Formula	Space group	Theory	Result
La2YTaO7	Cmcm, No. 63	ML-r2SCAN	hole mass 2.08 m_0
YCuP2S6	P-31c	ML-r2SCAN+rVV10	bulk modulus B 27.9 GPa